Neural-network predictions for materials that may not exist (not first-principles results):

ML-r2SCAN+rVV10 run on amorphous Zn56La28Al16 oxide (remark: a learned potential made the glass) finished: elastic modulus = 85 GPa
ML-r²SCAN run on Ta7Re4B4 in Immm, (112) surface finished: specific surface energy = 3.48 J m-2
ML-r²SCAN run on ordered Mg0.4Zn0.6Se0.2S0.8 in I-4m2, temperature: 300 finished: isotopically pure average lattice thermal conductivity at room temperature (r2SCAN, BTE) = 14.1 W m⁻¹ K⁻¹
ML-r²SCAN run on TaIr3Pd2 in P-3m1, (0001) face finished: specific surface energy = 1.47 J m-2